Surrogate-model predictions

L12 VRh3(111) with a fcc Pt(111) overlayer was studied in estimated r2SCAN+rVV10, where its work of separation equals 4.86 J/m². trigonal Ti6O(0001) with a cubic ScAl3(111) overlayer was studied in estimated r2SCAN+rVV10, where its work of separation equals 3.84 J/m². I41/amd ZrSiO4(100) on Cmcm YBO3(100) was studied in estimated r2SCAN+rVV10, where its work of separation equals 0.97 J/m². Within estimated r2SCAN+rVV10, cubic TiNiSn(110) with a tetragonal Sn(100) overlayer (remark: this method failed a lab check: work of separation) is found to have a work of separation of 2.01 J/m². Within estimated r2SCAN+rVV10, I41/amd Sn(100) on Cmcm BaZnOS(010) (remark: this method failed a lab check: work of separation) is found to have a work of separation of 0.47 J/m². tetragonal SrS2(100) with a trigonal Te(10-10) overlayer was studied in estimated r2SCAN+rVV10, where its work of separation equals 0.4 J/m². I4/mmm Sr2TiO4(001) on P42/nmc ZrO2(001) was studied in estimated r2SCAN+rVV10, where its work of separation equals 1.04 J/m². Within estimated r2SCAN+rVV10, cubic Nb3Pt(100) with a hexagonal Sr(10-10) overlayer is found to have a work of separation of 2.21 J/m². Pm-3n W(110) on P3121 AlAsO4(01-12) was studied in estimated r2SCAN+rVV10 (remark: this method failed a lab check: work of separation), where its work of separation equals 3.11 J/m². Within estimated r2SCAN+rVV10, cubic AgCl(110) with a rhombohedral Sb(0001) overlayer (remark: this method failed a lab check: work of separation) is found to have a work of separation of 0.58 J/m². Within estimated r2SCAN+rVV10, orthorhombic Ba2ZnBi2(010) with a hcp Tl(0001) overlayer (remark: this method failed a lab check: work of separation) is found to have a work of separation of 0.69 J/m². Within estimated r2SCAN+rVV10, orthorhombic Cs2S3(110) with a rhombohedral KTbS2(0001) overlayer is found to have a work of separation of 0.48 J/m². rock-salt NaI(100) with a cubic GaSb(100) overlayer was studied in estimated r2SCAN+rVV10, where its work of separation equals 0.35 J/m². Within estimated r2SCAN+rVV10, Fm-3m Ag(100) on C2/m TiO(001) is found to have a work of separation of 1.71 J/m². Within estimated r2SCAN+rVV10, cubic CdSe(110) with a cubic NbRuSb(110) overlayer is found to have a work of separation of 1.66 J/m². cubic BaSnO3(100) with a tetragonal CuMnAs(001) overlayer was studied in estimated r2SCAN+rVV10 (remark: this method failed a lab check: work of separation), where its work of separation equals 2 J/m². Cmc21 WP2(111) on Pm-3m BaNbO3(110) was studied in estimated r2SCAN+rVV10, where its work of separation equals 1.37 J/m². F-43m ScNiBi(110) on Pnma GdScO3(100) was studied in estimated r2SCAN+rVV10, where its work of separation equals 1.35 J/m². Within estimated r2SCAN+rVV10, Cmcm VB(010) on P-4m2 InGaAs2(001) [zincblende (100)] (remark: this method failed a lab check: work of separation) is found to have a work of separation of 2.75 J/m². Within estimated r2SCAN+rVV10, cubic BaF2(111) with a β-BaO2H2(001) overlayer is found to have a work of separation of 0.57 J/m². cubic Rb2Te(110) with a half-Heusler YNiSb(110) overlayer was studied in estimated r2SCAN+rVV10, where its work of separation equals 0.78 J/m². Within estimated r2SCAN+rVV10, tetragonal Nb5Si3(100) with a cubic CoGa(110) overlayer is found to have a work of separation of 3.52 J/m². hexagonal TlInS2(0001) with an orthorhombic NiSi(011) overlayer was studied in estimated r2SCAN+rVV10 (remark: this method failed a lab check: work of separation), where its work of separation equals 0.51 J/m². Within estimated r2SCAN+rVV10, Pnma SrRuO3(100) on Pnnm PtO2(100) (remark: this method failed a lab check: work of separation) is found to have a work of separation of 2.52 J/m². Within estimated r2SCAN+rVV10, rhombohedral TlBiS2(01-12) with an orthorhombic BaH2(100) overlayer is found to have a work of separation of 0.99 J/m². Pm-3m BaSnO3(110) on Pnma LaInO3(100) was studied in estimated r2SCAN+rVV10, where its work of separation equals 2.92 J/m². Within estimated r2SCAN+rVV10, tetragonal Mo3B2(100) with a marcasite-type CuSe2(010) overlayer is found to have a work of separation of 3.5 J/m². rhombohedral RbDyS2(0001) with a monoclinic Zn3Mo2O9(001) overlayer was studied in estimated r2SCAN+rVV10, where its work of separation equals 0.46 J/m². Within estimated r2SCAN+rVV10, Cmc21 Si2N2O(110) on P63/mmc MoSe2(0001) is found to have a work of separation of 0.34 J/m². orthorhombic AgCu2PS4(010) with a TiSi2(111) [Fddd] overlayer was studied in estimated r2SCAN+rVV10 (remark: this method failed a lab check: work of separation), where its work of separation equals 1.09 J/m². Pb(111)/LiYF4(112) was studied in estimated r2SCAN+rVV10 (remark: this method failed a lab check: a work of adhesion's change between two substrates), where its work of separation equals 0.26 J/m². Within estimated r2SCAN+rVV10, tetragonal MnO2(100) with a rhombohedral RbHoSe2(0001) overlayer is found to have a work of separation of 0.48 J/m².